Estimates, from a fitted model

For each compound: ML-estimated volume per atom [Å³ per atom]; ML-estimated formation enthalpy [eV per atom]; ML-estimated Debye temperature [kelvin]
K<sub>4</sub>Mn<sub>7</sub>O<sub>24</sub>P<sub>6</sub> [Cm] is 13.02, -2.52, 453
IrN<sub>7</sub>Y<sub>3</sub> is 12.45, -0.99, 455
Pr3SiBi3 [I4132] is 30.9, -0.94, 192
Ba<sub>4</sub>Er<sub>4</sub>O<sub>15</sub>Pb<sub>2</sub>Tl<sub>2</sub> is 16.20, -2.70, 299
SmHSeO5 is 12.40, -1.98, 356
RbK8Ga3P6 [Pnma] is 30.0, -0.59, 231
Pr<sub>2</sub>S<sub>2</sub>Se is 25.5, -2.42, 273
Mo5As3 is 15.65, -0.25, 386
KMoO<sub>6</sub>V is 14.98, -2.21, 314
Ba<sub>2</sub>Cr<sub>2</sub>O<sub>5</sub> is 14.58, -2.70, 386
AgBa<sub>4</sub>BrCl<sub>2</sub>Nd<sub>10</sub>O<sub>18</sub> is 18.47, -3.34, 318
CsF<sub>4</sub>H<sub>24</sub>N<sub>2</sub>O<sub>9</sub> is 9.21, -1.12, 304
Rb2Cu3H2Br8O is 25.9, -0.92, 138
Cs<sub>3.8</sub>K<sub>0.2</sub>HgSe<sub>4</sub>HO<sub>0.5</sub> is 34.7, -0.97, 117
Se<sub>0.1</sub>Ne<sub>0.9</sub> [Fm-3m] is 17.66, -0.91, 129
BaPRbSe<sub>3</sub> is 32.5, -1.29, 159
AsCSe3NF6 is 17.89, -1.09, 166
NaNiO<sub>3</sub>Sm is 12.33, -2.44, 431
CuGeNa<sub>3</sub>Se<sub>4</sub> is 24.2, -0.85, 218
K<sub>0.22</sub>Na<sub>0.78</sub>AsSe<sub>2</sub> is 26.8, -0.62, 178
La4InSbSe9 [P41212] is 27.4, -1.65, 218
Cu<sub>2</sub>GaO<sub>7</sub>Sr<sub>2</sub>Tb is 13.00, -2.42, 417
Cs<sub>6</sub>F<sub>18</sub>ReTc<sub>2</sub> is 18.80, -2.78, 182
Sm2VCoO6 is 11.63, -2.98, 418